Approximate values from a learned model for real and hypothetical materials (not simulated directly).

[ML-r2SCAN+rVV10] a-P0.87Bi0.13O2.37 (remark: a learned potential made the glass): E_form = -2.13 eV atom⁻¹
[ML-r2SCAN, quasi-harmonic to first order] Hf2Nb9Tc in Pmm2: α_V/3 at room temperature (r2SCAN) = 7.0 ppm/K
[an ML model of the study of adsorption in HSE06 (starting from r2SCAN's structures)] (111) ScAl3 surface in Pm-3m: HSE06 adsorption energy of F = -1.63 eV
[ML-r2SCAN+rVV10 with HSE06 band edges] Zr(0001)/MgWO4(010): Schottky barrier to the conduction band = 0.55 eV
[ML-r2SCAN] K2Pt2Sn in C2/c, paired Pt-on-Sn and Sn-on-Pt antisites, charge: 0: energy cost of swapping two nearby atoms = 1.71 eV
[ML-r2SCAN] Ba2Sc2Te5 in Immm: static ε_r = 21.6
[ML-r2SCAN+rVV10] Sc3Mn2SbSeS7 in Cm: formation enthalpy = -1.52 eV atom⁻¹
[ML-r2SCAN with HSE06 band edges] Hf2Ga on top of β-Ga2O3(001) (remark: this method failed a lab check): Schottky barrier to the conduction band = -0.07 eV
[ML-HSE06] (10-1) C20H14 surface in P2_1, from the bulk band edges: ionization potential = 5.48 eV
[ML-RPBE] Ba4La8Al8Ge7Au7 in Pm, (011) surface: RPBE ΔE_ads(*H) = -0.48 eV
[ML-r2SCAN] YAgGa in P-62m, paired Ag-on-Ga and Ga-on-Ag antisites, charge: 0: energy cost of swapping two nearby atoms = 0.39 eV
[ML-HSE06] In2Ga13SbO24 in P1: ion-clamped dielectric constant = 3.78
[ML-r2SCAN+rVV10] amorphous Hf65Ta25Zr5Ca5 oxide (remark: a learned potential made the glass): density (d) = 8.64 g/cc
[ML-PBEsol] CaCoNiAs2 in I-4m2: electron-phonon resistivity at 300 K = 27.7 μΩ·cm
[ML-r2SCAN+rVV10 with HSE06 band edges] graphite/ML InSe junction (remark: this method failed a lab check): Schottky barrier to the conduction band = 0.45 eV
[ML-r2SCAN+rVV10] PtGe(001) (Pnma) on Cu2ZnSnSe4(100) (I-4) (remark: this method failed a lab check): ideal work of separation = 1.12 J m-2